# Neural-network predictions for materials that may not exist

ML-DFT-r2SCAN gives KBiMo2O6 in Fm-3m an enthalpy of formation of -1.84 eV per atom.
ML-DFT-r2SCAN gives MnTa6C3S6 in C2/m an enthalpy of formation of -1.04 eV per atom.
ML-r2SCAN+rVV10 gives C24H16N2 in P-1 an enthalpy of formation of 0.07 eV per atom.
ML-r2SCAN+rVV10 predicts that C10H11PS in P-1 has an enthalpy of formation of -0.03 eV per atom.
ML-DFT-r2SCAN predicts that MgCa2Ti2H14 in I4/mmm has an enthalpy of formation of -0.43 eV per atom.
ML-BEEF-vdW predicts that Hf4ReOs3 in Im-3m has an enthalpy of formation of -0.61 eV per atom.
ML-DFT-r2SCAN gives MnZn15Si16As24P8 in P1 an enthalpy of formation of -0.29 eV per atom.
ML-DFT-r2SCAN gives In2FeB2Ir4Rh in P4/mmm an enthalpy of formation of -0.29 eV per atom.
ML-r2SCAN+rVV10 predicts that LaNd3ZrSi3Se12 in P-3m1 has an enthalpy of formation of -1.44 eV per atom.
ML-DFT-r2SCAN predicts that Zr3AlZn6In2 in Fm-3m has an enthalpy of formation of -0.33 eV per atom.
ML-DFT-PBEsol gives ThIrSb in P63mc an enthalpy of formation of -0.84 eV per atom.
ML-DFT-r2SCAN predicts that Ca2Re8B3P21 in Im-3 has an enthalpy of formation of -0.43 eV per atom.